Surrogate-model predictions for real and hypothetical materials (not simulated directly):

Task: estimate the ML-hybrid DFT (HSE06) result for Cs₃B₃Se₁₀ (P1̄).
Answer: reflectance in the transparent region below the gap 0.128

Task: estimate the ML-DFT (r2SCAN) result for B2O3 (Ia-3).
Answer: reflectance in the transparent region below the gap 0.0406

Task: estimate the ML-r2SCAN+U and HSE06 result for PbCuMn₅Ca₂O₁₀ (P6₃/m).
Answer: reflectance in the transparent region below the gap 0.147

Q: What does ML-PBEsol+U give for CuMg₂O₂F₂ (I4/mmm)?
A: The reflectance in the transparent region below the gap is 0.102.

Q: What does ML-hybrid DFT (HSE06) give for Mg2SnF6 (P42/mnm)?
A: The reflectance in the transparent region below the gap is 0.0464.

Q: What does ML-hybrid DFT (HSE06) give for CaSe₂O₇ (P1̄)?
A: The reflectance in the transparent region below the gap is 0.0437.

Task: estimate the ML-hybrid DFT (HSE06) result for ordered Cs₀.₅K₀.₅ScS₂ (R3̄m).
Answer: reflectance in the transparent region below the gap 0.144

Task: estimate the ML-DFT (r2SCAN) result for MgGe₂B₂O₈ (P1̄).
Answer: reflectance in the transparent region below the gap 0.084

Q: What does ML-hybrid DFT (HSE06) give for Zr₈Cd₇Te₇PbO₄₆ (P312)?
A: The reflectance in the transparent region below the gap is 0.110.

Q: What does ML-hybrid DFT (HSE06) give for Sr₄Sb₂O₉ (P6₃/m)?
A: The reflectance in the transparent region below the gap is 0.078.

Q: What does ML-r2SCAN and r2SCAN+rVV10 give for SnPd₂S₆ (C2/m)?
A: The reflectance in the transparent region below the gap is 0.299.

Task: estimate the ML-r2SCAN+U and HSE06 result for CoBa₃N₃ (P6₃/m).
Answer: reflectance in the transparent region below the gap 0.214